Cs<sub>2</sub>ThMo<sub>3</sub>O<sub>12</sub> [Pnnm] / ML-DFT-r2SCAN / ε(0): 10.4
Y<sub>3</sub>AgGeS<sub>7</sub> [P6<sub>3</sub>] / ML-r2SCAN and r2SCAN+rVV10 / ε(0): 15.5
Na<sub>3</sub>Cu<sub>7</sub>O<sub>5</sub> [P-62c] / ML-r2SCAN+U+rVV10 and HSE06 / ε(0): 7.4
Ga<sub>2</sub>Mo<sub>3</sub>S<sub>9</sub> [P-1] / ML-r2SCAN and r2SCAN+rVV10 / ε(0): 10.6
LiBiSe<sub>2</sub> [P3m1] / ML-DFT-r2SCAN / ε(0): 40.8
SrLaNaTe<sub>3</sub> [Cmcm] / ML-r2SCAN and r2SCAN+rVV10 / ε(0): 13.7
YAlTe<sub>2</sub>O<sub>9</sub> [P2] / ML-DFT-HSE06 / ε(0): 11.2
LiF (lithium fluoride) [Fm-3m] / ML-DFT-r2SCAN / ε(0): 8.1
Tb<sub>3</sub>WO<sub>6</sub>(BO<sub>3</sub>) [P6<sub>3</sub>] / ML-DFT-r2SCAN / ε(0): 14.8
AgAuF<sub>5</sub> [P-1] / ML-r2SCAN and HSE06 / ε(0): 5.77
NaPb<sub>2</sub>Br<sub>5</sub> [I4/mcm] / ML-r2SCAN and r2SCAN+rVV10 / ε(0): 35.4
NiCd<sub>2</sub>Te<sub>3</sub> [Cmc2<sub>1</sub>] / ML-r2SCAN and r2SCAN+rVV10 / ε(0): 12.4